Rough figures, taken from calculations and perturbed at random.

Density functional theory with approximate r2SCAN puts the metastable (1+/0) charge transition level above the VBM for the P_Si–F_O center in zircon-type HfSiO4 at about 2.4 eV.
[approximate r2SCAN] The metastable (1−/2−) charge transition level above the VBM for Sc on Hf's site next to Sc on Hf's site in monoclinic HfO2 (P21/c) is about 0.44 eV.
For the V_O–P_Si center in zircon (ZrSiO4), we find the approximate r2SCAN metastable (1−/2−) charge transition level above the VBM to be about 4.86 eV.
The short answer is that the approximate HSE06 metastable (3+/2+) charge transition level above the VBM for the N_O–Ge_In center in cubic In2O3 is 1.7 eV.
For the B_Be–B_Be center in alpha-BeO, the approximate r2SCAN metastable (1+/0) charge transition level above the VBM is 4.6 eV.
In approximate r2SCAN, the metastable (2−/3−) charge transition level above the VBM associated with the Mg_Hf–Lu_Hf center in monoclinic HfO2 (P2_1/c) is about 1.01 eV.
The approximate HSE06 metastable (1+/0) charge transition level above the VBM for H_i in C-type Sc2O3 is 5.12 eV.
System: the F_N–C_N center in wurtzite GaN (P6_3mc); functional: approximate r2SCAN; metastable (0/1−) charge transition level above the VBM: 2.70 eV.
